Rough figures, taken from calculations and perturbed at random

approximate HSE run on sapphire (alumina), Zr-Zn pair (Zr_Al–Zn_Al) finished: transition level above valence band (+1/0) = 0.86 eV
approximate HSE run on diamond-cubic germanium, migration of the H interstitial, charge state +1 finished: migration barrier (in all three dimensions) = 0.02 eV
approximate HSE run on m-zirconia, Y-Ge pair (Y_Zr–Ge_Zr) finished: binding energy (positive if they attract) (Ge_Zr(-2) + Y_Zr(-1) → Ge_Zr–Y_Zr(-3)) = -0.08 eV
approximate HSE run on h-BN in P63/mmc, vacancy of B next to interstitial H (remark: v_B can rearrange into a lower defect) finished: binding energy (positive if they attract) (v_B(-1) + H_i(+1) → v_B–H_i(0)) = 3.3 eV
approximate HSE run on diamond cubic silicon in Fd-3m, cubic, N-As pair (N_Si–As_Si) finished: binding energy (positive if they attract) (As_Si(+1) + N_Si(-1) → As_Si–N_Si(0)) = 1.59 eV
approximate HSE run on alpha-gallium nitride, Li-Fe pair (Li_Ga–Fe_Ga) finished: binding energy (positive if they attract) (Fe_Ga(0) + Li_Ga(-1) → Fe_Ga–Li_Ga(-1)) = 0.48 eV
approximate r²SCAN run on ordered crystalline IGZO, migration of the B interstitial, charge state +3 finished: migration barrier (along [0 1 0]) = 0.97 eV
approximate HSE run on beta-Si3N4 in P63/m, Ge on Si's site next to P on Si's site (remark: Ge_Si–P_Si(-3) has rearranged away from the named sites; some electrons of Ge_Si–P_Si(-3) may be the host's own) finished: transition level above valence band (-1/-3) = 5.26 eV
approximate HSE run on rutile germanium dioxide, H-N pair (H_i–N_O) (remark: N_O–H_i(+4) may not be converged) finished: transition level above valence band (+4/+1) = 0.87 eV
approximate HSE run on rhombohedral lanthanum aluminate in R-3c, rhombohedral, Mg-Mg pair (Mg_Al–Mg_Al) (remark: the host may rearrange around Mg_Al–Mg_Al(0)) finished: binding energy (positive if they attract) (between neutral defects) = 0.56 eV
approximate HSE run on α-quartz SiO2 in P3221, C on O's site next to interstitial F (remark: C_O–F_i(-3) can rearrange into a lower defect; C_O–F_i(-3) may not be converged; C_O–F_i can rearrange into a lower defect) finished: transition level above valence band (-1/-3) = 6.69 eV
approximate r²SCAN run on Cu2O in Pn-3m, N migration by the interstitial mechanism, cuprite, charge -1 (remark: At the lowest form the closed shell isn't the lowest electronic state; In HSE06 the form with 2 unpaired electrons is 0.26 eV lower, and its own barrier is 1.32 eV) finished: migration barrier (in all three dimensions) = 1.01 eV
approximate r²SCAN run on Sc2O3 in Ia-3, S migration by the interstitial mechanism, bixbyite, charge +2 finished: migration barrier (in all three dimensions) = 1.17 eV
approximate HSE run on ZrSiO4 in I41/amd, vacancy of O next to a vacancy of Zr (remark: the host may rearrange around v_Zr(0)) finished: binding energy (positive if they attract) (between neutral defects) = 6.16 eV
approximate HSE run on zinc-blende SiGe in F-43m, cubic, Sb-Ga pair (Sb_Si–Ga_Si), ordered alloy structure finished: binding energy (positive if they attract) (Fermi level at the valence band's top) = 0.2 eV
approximate HSE run on 4H-silicon carbide, P-O pair (P_C–O_C) finished: binding energy (positive if they attract) (between neutral defects) = 0.81 eV
approximate HSE run on carbon (C) in Fd-3m, cubic, H-Si pair (H_i–Si_C) (remark: Si_C–H_i(0) is lower with its parts further apart) finished: binding energy (positive if they attract) (between neutral defects) = -0.07 eV
approximate HSE run on sinoite (disilicon dinitride oxide), Al-Al pair (Al_Si–Al_Si) finished: binding energy (positive if they attract) (between neutral defects) = 0.32 eV
approximate HSE run on zircon-type hafnium silicate, H-La pair (H_i–La_Hf) finished: transition level above valence band (+1/0) = -0.06 eV
approximate HSE run on zinc-blende ZnTe, H-vacancy pair (H_i–v_Te) (remark: v_Te–H_i can rearrange into a lower defect; v_Te can rearrange into a lower defect) finished: binding energy (positive if they attract) (Fermi level at the valence band's top) = 0.22 eV
approximate r²SCAN run on fluorite-type nickel disilicide, Si-vacancy-assisted migration of Si-site As finished: migration barrier (in all three dimensions) = 1.48 eV
approximate HSE run on wurtzite zinc oxide in P63mc, hexagonal, N-Ag pair (N_O–Ag_Zn) finished: binding energy (positive if they attract) (Fermi level at the conduction band's bottom) = -0.41 eV
approximate HSE run on TiO2 in P42/mnm, Ga migration by the vacancy mechanism, rutile, on Ti's site, paired with a vacancy of Ti, charge -5 (remark: The guest and the vacancy have formal charges of one sign, so they may repel, and be kept together only by the definition) finished: migration barrier (within the (0 0 1) plane) = 1.8 eV
approximate r²SCAN run on BAs in F-43m, P migration by the interstitial mechanism, zinc-blende, charge -1 finished: migration barrier (in all three dimensions) = 1.4 eV
approximate HSE run on hafnium oxide (HfO2) in Pca21, orthorhombic, vacancy-La pair (v_O–La_Hf) finished: binding energy (positive if they attract) (La_Hf(0) + v_O(+2) → La_Hf–v_O(+2)) = 1.14 eV
approximate r²SCAN run on bixbyite yttrium oxide, O-vacancy-assisted migration of O-site S, charge state +2 finished: migration barrier (in all three dimensions) = 2.72 eV
approximate r²SCAN run on zinc-blende indium phosphide, migration of the Fe interstitial, charge state +1, unpaired electrons: 3 (remark: The search reached its limit of time before it had tried every likely hop, so a lower path is likelier than usual) finished: migration barrier (in all three dimensions) = 0.4 eV
approximate HSE run on HfZrO4 in Pc, Sc on Hf's site next to Ta on Hf's site, an ordered alloy finished: transition level above valence band (0/-1) = 5.11 eV
approximate HSE run on β-gallium oxide, S-N pair (S_O–N_O) (remark: N_O–S_O(+5) may not be converged; the host may rearrange around N_O–S_O(+5)) finished: transition level below conduction band (+5/+3) = 3.2 eV
approximate HSE run on 2H-molybdenum disulfide, vacancy-W pair (v_Mo–W_Mo) finished: binding energy (positive if they attract) (Fermi level at mid-gap) = 0.25 eV
approximate HSE run on rhombohedral yttrium oxyfluoride, migration of the Ni interstitial, charge state 0 finished: migration barrier (within the (0 0 1) plane) = 0.31 eV
approximate HSE run on A-type lanthanum oxide, Al-Al pair (Al_La–Al_La) finished: binding energy (positive if they attract) (Al_La(0) + Al_La(+1) → Al_La–Al_La(+1)) = 0.23 eV